Approximate values: calculated results with some random noise added.

The value we adopt for the approximate hybrid DFT (HSE06) migration barrier (along [0 0 1]) of diffusion of interstitial Ar in GeO2 (P3121, #152, α-quartz, charge state 0) is 0.42 eV.
The entry for diffusion of In-site Si via In vacancies in InP (charge state -2) records the approximate hybrid DFT (HSE06) migration barrier (in all three dimensions) as 2.67 eV.
With exchange and correlation described by approximate hybrid DFT (HSE06), the migration barrier (within the (0 0 1) plane) for Ca migration by the vacancy mechanism in Al2O3 (R-3c, corundum, on Al's site, paired with a vacancy of Al, charge -4) (remark: 2 of the search's elastic bands or relaxations gave no result, which could hide a lower path; The guest and the vacancy have formal charges of one sign, so they may repel, and be kept together only by the definition) is 2.4 eV.
Approximate DFT (r2SCAN) puts the migration barrier (in all three dimensions) for diffusion of interstitial Cu in ZnSe (charge state +1) at about 0.4 eV.
Within the approximate hybrid DFT (HSE06) approximation, the migration barrier (in all three dimensions) for P migration by the interstitial mechanism in Sc2O3 (Ia-3, bixbyite, charge +5) (remark: r2SCAN's barrier changed by -0.66 eV from the smaller supercell to the larger, so it may not be converged in the cell's size) takes the value 2.95 eV.
The short answer is that the approximate hybrid DFT (HSE06) migration barrier (within the (0 0 1) plane) for diffusion of Al-site Ca via Al vacancies in AlN (charge state -4) (remark: The guest and the vacancy have formal charges of one sign, so they may repel, and be kept together only by the definition) is 2.1 eV.
The migration barrier (along [0 1 0]) for diffusion of Ti-site In via Ti vacancies in TiO2 (I41/amd, #141, anatase, charge state -5) (remark: The guest and the vacancy have formal charges of one sign, so they may repel, and be kept together only by the definition), according to approximate hybrid DFT (HSE06), is about 1.8 eV.
